These calculated values have been blurred a little, so none is exact.

With approximate r²SCAN+rVV10 with HSE06 band edges, the conduction band step from BiOI to HfS3 for HfS3 on BiOI is about 0.2 eV.
In this work, the binding energy of the complex (positive = bound) for C_O• + V_O× -> (C_O–V_O)• for the carbon–vacancy complex (C_O–V_O) in alpha-quartz SiO2 (P3_221) (remark: C_O–v_O(+1) has rearranged away from the named sites) at the approximate PBE0 level is about 3.01 eV.
According to approximate r2SCAN meta-GGA, the change in band lineup (AlAs minus GaAs) for substitutional P on the As site at the AlAs/GaAs(001) interface (areal density 1.56 × 10¹⁴ cm⁻²) equals 0.00 eV.
The approximate HSE06 hybrid DFT prediction for the max. ETS over solute jumps of vacancy-mediated bismuth diffusion on the silicon sublattice in 4H-SiC (q=+1, unpaired electrons: 2) is about 5.45 eV.
With the approximate r2SCAN meta-GGA functional, the binding energy of the complex (positive = bound) for Ga_Zn• + V_O•• -> (Ga_Zn–V_O)••• for the gallium–vacancy complex (Ga_Zn–V_O) in ZnGaInO4 (P2/m, long-range-ordered alloy) works out to about -1.2 eV.
